NaCdGaS3 (space group Cm, #8) was studied in ML-r²SCAN+rVV10, where its predicted smallest direct band-gap energy E<sub>g</sub>,dir equals 2.16 eV.

SrScAgS3 (space group C2/m) was studied in ML-r2SCAN, where its predicted smallest direct band-gap energy E<sub>g</sub>,dir equals 1.03 eV.